Machine-learning estimates, not calculations

{"formula": "corundum (alumina)", "case": "zinc–chlorine complex (Zn_Al–Cl_i)", "xc": "ML-estimated HSE06", "pairing energy (positive = bound) for (Zn_Al–Cl_i)^- formed from Zn_Al^- + Cl_i^0 [eV]": 0.43}